Estimates, from a fitted model

The accepted ML-estimated electron affinity of Li0.85Ag0.15F is 1.37 eV.